Output of a DFT surrogate for known or invented materials:

Formula	Symmetry	Theory	ε_2^inter(5 eV)
tetragonal VNi₆Rh	P-42₁m	ML-r2SCAN	5.68
Sr2Ir2InSi	P4mm	ML-r2SCAN	5.56
Ti2Bi2N	R-3m	ML-r2SCAN	7.66
BaHfZrOs3PtAl2	Pmmn	ML-r2SCAN	9.1
tetragonal Sr₂Rh₄AuSi₃	P-4m2	ML-r2SCAN	4.97
orthorhombic Y₂NiCu	Pmc2₁	ML-r2SCAN	5.11
hexagonal YV₃Cu₂	P6/mmm	ML-r2SCAN	7.12
cubic NbRh₄Mg	F-43m	ML-r2SCAN	7.66
monoclinic Ba₅Sb₅As₂	C2/m	ML-r2SCAN+rVV10	6.85
orthorhombic MgRhSn₃	Ama2	ML-r2SCAN	7.45
Sc5HfPd6	Cmmm	ML-r2SCAN	14.1
orthorhombic Ti₄Mn₃Ir	Pmmm	ML-r2SCAN	11.9
orthorhombic CuInZrTe₂Se	Cmcm	ML-r2SCAN+rVV10	9.0
alpha-U₂N₃	-	ML-r2SCAN	8.09
NbSiBi	Cmcm	ML-r2SCAN+rVV10	15.1
orthorhombic InSn₄Te₅	Immm	ML-r2SCAN+rVV10	2.66
Na4ScTa3C8	R-3m	ML-r2SCAN	5.45
trigonal OCu₇	P-3m1	ML-r2SCAN	5.39
orthorhombic Mg₂Sc₁₀Sb₂SN₃	Fdd2	ML-r2SCAN	7.84
orthorhombic HfGaNbAu	Cmm2	ML-r2SCAN	10.3
tetragonal Ca₂Ag₃In₄Al	P-4m2	ML-r2SCAN	3.71
hexagonal ScRuP	P-62m	ML-r2SCAN	9.1
hexagonal Zr₂Ta₃Pd	P6₃/mmc	ML-r2SCAN	10.3
Sr2Ti2In2Au11	C222	ML-r2SCAN	6.46
hexagonal La₃Ru₂Cu₄	P6₃mc	ML-r2SCAN	6.46
orthorhombic La₃BS₂	Immm	ML-r2SCAN+rVV10	5.47
hexagonal Mg₂MnNbCo₈	P-6	ML-r2SCAN	6.60
tetragonal Pd₁₂PtZn₃	P4/mmm	ML-r2SCAN	5.20
monoclinic Mg₄Sc₄MnCoSi	C2/m	ML-r2SCAN	5.85
monoclinic IrGa₂Al	Cm	ML-r2SCAN	12.7
monoclinic Ni₃Pt₂Sn₂	C2/m	ML-r2SCAN	8.6
tetragonal Lu₅Fe₄Ir₆	I4₁/amd	ML-r2SCAN	8.36